Estimates, from a fitted model

For each compound: ML-estimated band gap [electronvolts]; ML-estimated enthalpy of formation [eV atom⁻¹]; ML-estimated volume per atom [Å³]; ML-estimated bulk modulus [GPa]; ML-estimated modulus of elasticity [GPa]
Cs1.6Rb2.4PbCl6 is 4.1 -1.93 35.9 12.9 17
SrLa2Ti2.97Mn0.03O10 is 3.2 -3.54 12.54 143 200
Cr2NbO4 is 1.4 -2.34 11.29 137 160
CrB(YO3)2 is 3.3 -3.31 10.75 185 230
K2In4S7 is 2.5 -0.99 26.4 28.1 36
Ag2TeBr6 is 2.3 -0.45 30.0 17.6 19
Cs3.2K0.8ZnP2 is 1.5 -0.52 40.0 16.0 18
NiBi2S4 is 0.62 -0.38 22.0 41.5 55